Surrogate-model predictions

The indium-niobium pair (In_{Ga}–Nb_{In}) in CuAu-I ordered InGaAs₂ (P4̄m2, #115) (ordered mixed crystal) was studied in ML-HSE, where its pair binding energy for E_F = E_v + E_g/2 (isolated defects minus complex) equals 0.13 eV.

Mn migration by the interstitial mechanism in SiGe (F-43m) (ordered zinc-blende, charge -1) was studied in ML-estimated HSE, where its migration barrier equals 0.69 eV.

The copper-silicon pair (Cu_{Sn}–Si_{Sn}) in tetragonal rutile SnO₂ was studied in ML-HSE, where its pair binding energy for Cu_{Sn}[1-] + Si_{Sn}[0] → (Cu_{Sn}-Si_{Sn})[1-] (isolated defects minus complex) equals 0.7 eV.

Within ML-estimated HSE, the zirconium-vacancy pair (Zr_{Ga}–V_{Ga}) in monoclinic InGaZnO₄ (P2/m, #10) (ordered mixed crystal) is found to have a pair binding energy for neutral pair from neutral constituents (isolated defects minus complex) of 2.14 eV.

Within ML-predicted HSE, the cadmium-nitrogen pair (Cd_{Hf}–N_{O}) in orthorhombic HfO₂ (Pca2₁, #29) (remark: shallow levels aren't counted) is found to have a charge-state transition level (2+/1+) under the CBM of 4.42 eV.

Within ML-predicted HSE, diffusion of interstitial palladium in monoclinic ZrO₂ (P2₁/c, #14) (q=+4) is found to have a migration barrier of 3.29 eV.

Within ML-estimated HSE, the phosphorus-zirconium pair (P_{Si}–Zr_{Si}) in zircon-type HfSiO₄ (remark: shallow levels aren't counted) is found to have a charge-state transition level (1+/1-) under the CBM of 1.72 eV.

N on O's site next to Zn on Si's site in Si2N2O (Cmc21) was studied in surrogate HSE, where its pair binding energy for N_{O}[0] + Zn_{Si}[2-] → (N_{O}-Zn_{Si})[2-] (isolated defects minus complex) equals 0.1 eV.